Every entry in this file is a machine-learned estimate of what the listed functional would return, not a calculated or measured result. Some random noise has been added.

The entry for one Al atom in an interstitial position added to the P3V cluster in diamond-cubic germanium (Fd3̄m) records the ML-estimated HSE06 capture energy (drop in energy on adding one neutral interstitial to the neutral cluster) as 4.6 eV.
We consider a defect pair of substitutional Hf on the Ge site and substitutional Au on the Si site in zinc-blende SiGe (compositionally ordered alloy), for which the ML-estimated HSE06 binding energy (positive if they attract) (between neutral defects) is 1.1 eV.
ML-estimated HSE06 | a pair made of a single vacancy and rhenium on a lattice site in Si-I | complex binding energy (neutral defects, isolated defects minus complex) | 2.4 eV
If you need the E<sub>b</sub> for neutral pair from neutral constituents (energy cost of separating the pair) for Mn on Ge's site next to Sn on Ge's site in diamond-cubic Ge (Fd-3m), ML-estimated HSE06 gives 0.4 eV.
Density functional theory with ML-estimated HSE06 puts the incremental interstitial binding energy for the complex formed when interstitial B joins the vacancy-centred SV cluster in diamond cubic Si (Fd-3m) (remark: all defects neutral) at 5.6 eV.
For Cd on Ge's site next to interstitial F in zinc-blende SiGe (F-43m, an ordered alloy), the pair binding energy for neutral defects (> 0 is attractive) at the ML-estimated HSE06 level of theory is about 1.0 eV.
The entry for the B interstitial bound to a monovacancy with one Bi substituted in its first shell in Ge records the ML-estimated HSE06 attachment energy (one extra neutral interstitial joining a neutral cluster, positive if bound) as 4.8 eV.
For the binding energy Eb (energy released on pairing) for neutral pair from neutral constituents of a Sr–Sc defect pair (Sr(Si)–Sc(Ge)) in zinc blende GeSi (ordered arrangement of the alloy atoms), ML-estimated HSE06 yields 2.9 eV.
The ML-estimated HSE06 value of the complex binding energy (neutral defects, energy released on pairing) for the Ga–Cu complex (Ga_{Ge}–Cuᵢ) in diamond-cubic germanium is about 1.26 eV.
If ML-estimated HSE06 is used for the Sb_Si–Sb_Si complex in diamond cubic silicon, the resulting complex binding energy (energy released on pairing) for neutral defects is about 0.4 eV.
Checked the ML-estimated HSE06 trapping energy (energy released when the neutral cluster binds one more neutral interstitial) for the N_i defect held at a monovacancy with three Mg substituted in its first shell in Si-I and got 3.8 eV.
ML-estimated HSE06 puts the interstitial trapping energy (energy before capture minus energy after, neutral charge states throughout) for the complex formed when interstitial O joins a vacant site bordered by four C in substitutional positions in α-germanium at 1.81 eV.
We report the ML-estimated HSE06 neutral-interstitial binding energy for Si containing an extra Fe atom between lattice sites attached to a vacancy with four As on neighbouring lattice sites as about 1.62 eV.
System: the Ni–H complex (Ni_Ge–H_Ge) in germanium (Ge); functional: ML-estimated HSE06; binding energy (positive if they attract) (between neutral defects): 0.9 eV.
This section concerns $\mathrm{F_{Ge}}$-$\mathrm{B_{Ge}}$ in α-Ge, whose association energy (> 0 is attractive) for neutral defects in ML-estimated HSE06 is 0.7 eV.
In this work, the incremental binding energy (separate cluster and interstitial minus the combined complex, all neutral) for W at an interstitial site trapped by a monovacancy with two Ga substituted in its first shell in Si (silicon) at the ML-estimated HSE06 level is 2.8 eV.
The short answer is that the ML-estimated HSE06 binding energy (positive if they attract) (between neutral defects) for a defect pair of H replacing Ge and Li at an interstitial site (H(Ge)–Liᵢ) in zincblende Si₀.₅Ge₀.₅ (an ordered alloy) is 1.7 eV.
Checked the ML-estimated HSE06 binding energy (positive if they attract) (between neutral defects) for O on Ge's site next to interstitial O in zinc-blende SiGe (F-43m, an ordered alloy) and got 2.6 eV.
